These calculated values have been blurred a little, so none is exact.

Using approximate DFT-r2SCAN, we find that the segregation energy at the most favourable site for In in the Au matrix (T = 550 K) is -0.38 eV.
For the conduction band offset of the top layer with respect to the bottom layer for 1L-MoSeS/1L-BiTeCl, the approximate r²SCAN+rVV10 with HSE06 band edges value is 0.99 eV.
Method: approximate r²SCAN+rVV10 with HSE06 band edges; property: conduction band offset of the film with respect to the substrate; structure: Fdd2 PtF4(100) on P4/nmm PbClF(001); value: about -1.55 eV.
For C on O's site next to La on Hf's site in monoclinic HfO2 (P21/c) (remark: the host may rearrange around C_O–La_Hf(+5); C_O–La_Hf(+5) may not be converged), approximate DFT-HSE06 gives the metastable (+5/+4) level's depth below the conduction band minimum as 2.93 eV.
Turning to In_Si at the a-Ti0.33Si0.67/Si contact (plane 2, site 1, 4 Si neighbours, sample 2), the approximate r²SCAN (Ansatz, unrelaxed) n-SBH change amounts to about 0.34 eV.
In approximate DFT-HSE06, the E_bind (positive if bound) for Si_{Al}• + V_{Al}•• → (Si_{Al}–V_{Al})••• associated with Si on Al's site next to a vacancy of Al in α-Al2O3 (R-3c) (remark: Si_Al–v_Al(+3) can rearrange into a lower defect; the host may rearrange around Si_Al–v_Al(+3); Si_Al–v_Al can rearrange into a lower defect; v_Al(+2) can rearrange into a lower defect; the host may rearrange around v_Al(+2); v_Al can rearrange into a lower defect) is about -0.21 eV.
Approximate r²SCAN+rVV10 | Ga(010) on ZnTiO3(10−14) (ilmenite structure) (remark: this method failed a lab check: a work of adhesion's change between two substrates) | interface separation energy | about 1.28 J/m^2
The approximate DFT-HSE06 number for the E_bind (positive if bound) for neutral defects of substitutional B on the Si site next to substitutional Mg on the Si site in beta-trisilicon tetranitride is 1.13 eV.
For the energy of segregation to the interface from within Si0.5Ge0.5 of interfacial Li_i in Si0.5Ge0.5/Si(001) (incorporated dose: 1.69x10^14 at/cm2) (remark: the alloy is an ordered stand-in), approximate DFT-r2SCAN yields 0.0 eV.
This section concerns monoclinic ZrS3(001)/rhombohedral GeSb2Te4(0001), whose work of separation per unit area in approximate r²SCAN+rVV10 is 0.3 J/m^2.
System: a Σ27(115) grain boundary in Cu with S for its roomy atom; functional: approximate r²SCAN (VASP, on a learned potential's structure, cutoff ev: 450, mesh ang: 32); ΔE_seg per defect: -0.6 eV.
The approximate DFT-HSE06 ΔE_seg (bulk Ge → interface) for substitutional Mg on Ge or Si sites at the Ge/Si(001) interface (incorporated dose: 1.69x10^14 at/cm2) is about 0.1 eV.
